ML estimates for known or invented materials (not first-principles results):

rubidium silver zirconium sulfide (RbAgZrS3) (Cmcm) / ML-HSE / estimated band gap: 1.66 eV
CaMgPd2F12 (P1) / ML-HSE / estimated band gap: 3.95 eV